Predictions of a model fitted to DFT for real and hypothetical materials (not first-principles results):

Compound & Functional & Remark & Effective work function [eV] \\
\hline
crystalline W3Al/alumina stack, interfacial oxygen 4.5 nm⁻² & ML-DFT (r2SCAN) & a learned potential made the glass; this method failed a lab check & 4.4 \\
HfSc/zirconia stack, interfacial oxygen 2 nm⁻² & ML-DFT (r2SCAN) & a learned potential made the glass; this method failed a lab check & 3.5 \\
MoV/alumina stack & ML-DFT (r2SCAN) & a learned potential made the glass; this method failed a lab check & 3.9 \\
Os3Si/silica stack & ML-DFT (r2SCAN) & a learned potential made the glass; this method failed a lab check & 4.6 \\